Neural-network predictions (not calculations)

Ba2HgSe3 in Pnma; ML-r²SCAN+rVV10 shifted to the HSE06 gap; direct optical absorption coefficient α at λ = 589 nm 1.6 per μm
BiCoMn2O6 in P2/c; ML-hybrid DFT (HSE06); predicted Eg (direct) 1.95 eV